Formula	Symmetry	System	Functional	Remark	Result
MgZn$_2$In$_4$Tb$_3$SnSbN$_{12}$	P1, No. 1	-	ML-r2SCAN+rVV10	4f levels left out	estimated smallest valence-to-conduction band separation at the same k-point 1.0 eV
AuCd	P$\bar{1}$, No. 2	-	ML-r2SCAN meta-GGA	-	ε$_2$^inter(1 eV) 31
RbPbYCl6	P-3m1	-	ML-r2SCAN+rVV10 shifted to the HSE06 gap	-	constringence 30
Y2Ir2In	P4/mbm	-	ML-r2SCAN meta-GGA	-	elastic stiffness constant C$_{13}$ 95 GPa
Ba$_3$RuAu$_3$	C2/m, No. 12	-	ML-r2SCAN meta-GGA	-	magnetization 0.01 T
uranium trioxide	Pna2$_1$, No. 33	-	ML-r2SCAN meta-GGA	-	highest polar longitudinal optical phonon frequency 878 cm^-1
Na$_2$PtS$_2$	Cmc2$_1$, No. 36	at T = 300 K	ML-r2SCAN meta-GGA	-	phonon frequency at which cumulative κ$_{lat}$ reaches 90% of the total 141 cm^-1
YMgPd$_4$	F$\bar{4}$3m, No. 216	-	ML-r2SCAN meta-GGA	-	rms Fermi velocity ⟨v_F²⟩^(1/2) 5.3 ×10⁵ m/s
TeNi2	I4/mmm	neutral Ni vacancy, Ni-rich	ML-r2SCAN meta-GGA	-	total magnetic moment change ΔM 0.0 Bohr magnetons
Zr2Nb12N	Cm	-	ML-r2SCAN meta-GGA	-	average elastic wave velocity v$_m$ 2.5 km/s
Sr2CaTeO6	Fm-3m	Ca on Sr's site, in the growth that favours it most	ML-r2SCAN with HSE06 band edges	further charges may be stable	formation energy in the 0 charge state with the Fermi level at the valence band maximum 0.4 eV
Y$_5$Sn$_2$Se$_2$	Cmce, No. 64	-	ML-r2SCAN meta-GGA	-	ε$_2$^inter(3 eV) 9